Within ML-DFT-r2SCAN, Ni<sub>18</sub>PdSbSn<sub>4</sub> (P4/mmm) is found to have an incompressibility of 191 GPa.

As<sub>2</sub>CuSi<sub>4</sub>ThZr<sub>3</sub> (P4/mmm) was studied in ML-DFT-r2SCAN, where its incompressibility equals 126 GPa.

Within ML-DFT-r2SCAN, Ag<sub>3</sub>CaPd<sub>8</sub> (R3m) is found to have an incompressibility of 133 GPa.

Within ML-DFT-r2SCAN, AlMo<sub>2</sub>V<sub>6</sub> (Pmmm) is found to have an incompressibility of 190 GPa.

AgNTi<sub>2</sub> (P6<sub>3</sub>/mmc) was studied in ML-DFT-r2SCAN, where its incompressibility equals 157 GPa.

Within ML-DFT-r2SCAN, CuIn<sub>2</sub>Y<sub>8</sub> (C2/m) is found to have an incompressibility of 50.0 GPa.

BaBiMnNbO<sub>6</sub> (Pc) was studied in ML-DFT-r2SCAN, where its incompressibility equals 106 GPa.

Within ML-r2SCAN+rVV10, CaO<sub>12</sub>RbSc<sub>2</sub>Sr<sub>2</sub>W<sub>2</sub> (P-4m2) is found to have an incompressibility of 175 GPa.

Al<sub>4</sub>Ba<sub>7</sub>Se<sub>13</sub> (C2/c) was studied in ML-r2SCAN+rVV10, where its incompressibility equals 37.3 GPa.

Within ML-r2SCAN+rVV10, NbTeF9 (R3) is found to have an incompressibility of 15.6 GPa.

Within ML-DFT-r2SCAN, CoRu<sub>3</sub>Y<sub>2</sub> (R-3m) is found to have an incompressibility of 160 GPa.

AgZn2ScS4 (I-4) was studied in ML-DFT-r2SCAN, where its incompressibility equals 68 GPa.